{"formula": "rhombohedral SnPd2IrSc4", "sg": "R-3m, rhombohedral", "xc": "ML-r2SCAN", "ωp [eV]": 3.76}